ML estimates for real and hypothetical materials (not calculations):

ML-r2SCAN+rVV10 with HSE06 band edges gives Pt(001) on Na2O(111) (antifluorite structure) an electron barrier of 2.6 eV. ML-r2SCAN+rVV10 with HSE06 band edges predicts that the YTaO$_4$($\bar{1}$11) (M′-fergusonite structure)–Fe(110) interface has an electron barrier of 1.7 eV.